Formula; Method; Remark; Hole barrier from the first layer into the second [eV]
ZnₓCd₁₋ₓSe (x = 0.375)/Al₀.₅Ga₀.₅As₀.₃₇₅Sb₀.₆₂₅ interface on InP(001); ML-HSE06 + SOC; this method failed a lab check; -1.2
In₀.₆₂₅Ga₀.₃₇₅P₀.₁₈₇₅Sb₀.₈₁₂₅/MgSe₁₋ₓTeₓ (x = 0.1875) interface on InP(110); ML-HSE06 + SOC; this method failed a lab check; 2.2